Rough figures, taken from calculations and perturbed at random.

For the migration barrier for 3D percolation for bromine diffusing interstitially in LaAlO3 (No. 167, rhombohedral, 1+ charge state), the approximate HSE value is 1.95 eV.
The short answer is that the approximate r²SCAN Em along [0 1 1] for diffusion of the Ag(Ti)-V(Ti) complex in TiSi2 (No. 70, C54) is about 4.46 eV.
Modelling diffusion of the Ca(Mg)-V(Mg) complex in MgO (No. 225, rock-salt, 2- charge state) with approximate HSE, one finds that the migration barrier for 3D percolation is about 2.4 eV.
Next is antimony diffusing interstitially in GaAs (No. 216, zinc-blende, 1+ charge state), where approximate r²SCAN puts the migration barrier for 3D percolation at 0.70 eV.
For silver diffusing interstitially in LiTaO3 (No. 161, rhombohedral, 2+ charge state, unpaired electrons: 1), the barrier to migration along the (0 0 1) plane at the approximate HSE level of theory is 1.59 eV.
Entry for Cu migration by the vacancy mechanism in TaC (Fm-3m, rock-salt, on Ta's site, paired with a vacancy of Ta): approximate r²SCAN migration barrier for 3D percolation = about 4.44 eV.
Checked the approximate HSE migration barrier for 3D percolation for Mg migration by the vacancy mechanism in In2O3 (Ia-3, bixbyite, on In's site, paired with a vacancy of In, charge -4) (remark: The guest and the vacancy have formal charges of one sign, so they may repel, and be kept together only by the definition) and got 1.91 eV.
Density functional theory with approximate HSE puts the barrier to migration along the (0 0 1) plane for Cu migration by the interstitial mechanism in InGaAs2 (P-4m2, ordered zinc-blende, charge +1) (remark: The lowest form's or the saddle's largest moves, in the smaller cell and then in HSE06, add up to over 0.8 Å, so HSE06's value is less sure) at about 0.2 eV.
The short answer is that the approximate r²SCAN barrier to migration along the (0 0 1) plane for diffusion of the S(O)-V(O) complex in La2O3 (No. 164, hexagonal, 2+ charge state) is 1.6 eV.
In the approximate HSE description of Mg migration by the interstitial mechanism in YF3 (Pnma, orthorhombic, charge +2), the Em along [0 1 0] is about 1.81 eV.
According to approximate r²SCAN, the migration barrier for 3D percolation for diffusion of the F(N)-V(N) complex in BN (No. 194, hexagonal, 3+ charge state) (remark: r2SCAN's barrier changed by -0.39 eV from the smaller supercell to the larger, so it may not be converged in the cell's size; The guest and the vacancy have formal charges of one sign, so they may repel, and be kept together only by the definition; At the highest saddle the closed shell isn't the lowest electronic state) equals 4.23 eV.
With exchange and correlation described by approximate HSE, the migration barrier for 3D percolation for Sb migration by the interstitial mechanism in Y3Al5O12 (Ia-3d, garnet, charge -1) (remark: In r2SCAN a form with the displaced host atom further from the guest, or the host further rearranged, lies up to 0.4 eV below the lowest compact form; The lowest form's or the saddle's largest moves, in the smaller cell and then in HSE06, add up to over 0.8 Å, so HSE06's value is less sure) is about 1.1 eV.
With exchange and correlation described by approximate r²SCAN, the migration barrier for 3D percolation for tin diffusing interstitially in Si (No. 227, diamond-cubic, neutral charge state) (remark: In r2SCAN a form with the displaced host atom further from the guest, or the host further rearranged, lies up to 0.1 eV below the lowest compact form) is about 0.89 eV.
Modelling diffusion of the Si(Zr)-V(Zr) complex in ZrO2 (No. 14, monoclinic, 4- charge state) with approximate HSE, one finds that the barrier to migration along the (0 1 -1) plane is 4.6 eV.
At the approximate r²SCAN level, the migration barrier for 3D percolation for fluorine diffusing interstitially in CdTe (No. 216, zinc-blende, 1- charge state) is about 0.94 eV.
